Predictions of a model fitted to DFT for possibly hypothetical materials (not first-principles results).

Task: estimate the ML-HSE06+D3 result for monoclinic Bi2Sb2Se8Si (Cm).
Answer: E_form -0.33 eV per atom